The following values are all machine-learning estimates of the named functional's results, rather than calculations or measurements. Some random noise has been added.

If ML-HSE06 is used for a complex of one vacancy and one Mg and one Sn on adjoining lattice sites in Ge (remark: all defects neutral), the resulting total cluster binding energy is 2.42 eV.
In the case of Zr at an interstitial site trapped by a vacancy with three Ga on neighbouring lattice sites in silicon, the incremental binding energy (separate cluster and interstitial minus the combined complex, all neutral) from ML-HSE06 is 1.90 eV.
In ML-HSE06, the overall binding energy associated with a vacancy with one As and three In on neighbouring lattice sites in silicon (remark: all defects neutral) is 6.37 eV.
Using ML-HSE06, we find that the pair dissociation energy (energy needed to split the neutral pair into isolated neutral defects) for one Al atom in an interstitial position as a nearest neighbour of a single Pt atom replacing Ge in SiGe, ordered as zinc blende (the real alloy is random) is about 2.2 eV.
Method: ML-HSE06; property: capture energy (drop in energy on adding one neutral interstitial to the neutral cluster); structure: a monovacancy with three P substituted in its first shell in Si with an interstitial W atom attached; value: 2.69 eV.
